Surrogate-model predictions

* α-Al2O3 in R-3c, Be on Al's site next to C on O's site: estimated hybrid DFT (HSE06) (remark: shallow levels aren't counted) transition level ε(+1/+2) measured from the VBM 3.08 eV
* zinc-blende GaAs in F-43m, Re on Ga's site next to Zn on Ga's site: surrogate hybrid DFT (HSE06) (remark: shallow levels aren't counted) transition level ε(0/+1) measured from the VBM 0.49 eV
* monoclinic O$_2$Zr in P2$_1$/c, (Mg$_\text{Zr}$–Y$_\text{Zr}$) defect complex: surrogate hybrid DFT (HSE06) (remark: shallow levels aren't counted) transition level ε(0/+1) measured from the VBM 0.62 eV
* zincite (OZn), (V$_\text{Zn}$–Cl$_\text{i}$) defect complex: estimated hybrid DFT (HSE06) (remark: shallow levels aren't counted) transition level ε(-1/0) measured from the VBM 0.88 eV
* alpha-quartz O$_2$Si in P3$_2$21, (N$_\text{O}$–Y$_\text{Si}$) defect complex: ML-hybrid DFT (HSE06) (remark: shallow levels aren't counted) transition level ε(-1/0) measured from the VBM 3.54 eV
* diamond cubic Si, (Ga$_\text{Si}$–Se$_\text{Si}$) defect complex: estimated hybrid DFT (HSE06) (remark: shallow levels aren't counted) transition level ε(0/+1) measured from the VBM 0.97 eV
* MgO in Fm-3m, In on Mg's site next to Zn on Mg's site: ML-hybrid DFT (HSE06) (remark: shallow levels aren't counted) transition level ε(+1/+2) measured from the VBM 0.53 eV
* ZrSiO4 in I41/amd, As on Si's site next to B on Zr's site: estimated hybrid DFT (HSE06) (remark: shallow levels aren't counted) transition level ε(-3/-2) measured from the VBM 6.29 eV
* wurtzite GaN in P6$_3$mc, (Na$_\text{Ga}$–C$_\text{i}$) defect complex: ML-predicted hybrid DFT (HSE06) (remark: shallow levels aren't counted) transition level ε(-1/0) measured from the VBM 2.43 eV
* InGaZnO4 in P2/m, K on Zn's site next to a vacancy of Zn, an ordered alloy: estimated hybrid DFT (HSE06) (remark: shallow levels aren't counted) transition level ε(-2/0) measured from the VBM 1.77 eV
* zinc-blende BN, (Al$_\text{B}$–Na$_\text{B}$) defect complex: ML-estimated hybrid DFT (HSE06) (remark: shallow levels aren't counted) transition level ε(-1/0) measured from the VBM 1.69 eV
* cubic O$_3$Sc$_2$, (Mn$_\text{Sc}$–H$_\text{i}$) defect complex: ML-hybrid DFT (HSE06) (remark: shallow levels aren't counted) transition level ε(+1/+2) measured from the VBM 1.43 eV
* wurtzite AlN in P6$_3$mc, (P$_\text{N}$–V$_\text{Al}$) defect complex: ML-predicted hybrid DFT (HSE06) (remark: shallow levels aren't counted) transition level ε(-2/-1) measured from the VBM 3.33 eV
* cubic diamond (C), (Re$_\text{C}$–Sb$_\text{C}$) defect complex: surrogate hybrid DFT (HSE06) (remark: shallow levels aren't counted) transition level ε(+2/+3) measured from the VBM 1.29 eV
* zinc-blende InP, (B$_\text{In}$–V$_\text{In}$) defect complex: ML-hybrid DFT (HSE06) (remark: shallow levels aren't counted) transition level ε(-1/0) measured from the VBM 0.58 eV
* hexagonal La$_2$O$_3$ in P-3m1, (Co$_\text{i}$–H$_\text{i}$) defect complex: ML-predicted hybrid DFT (HSE06) (remark: shallow levels aren't counted) transition level ε(-2/-1) measured from the VBM 4.87 eV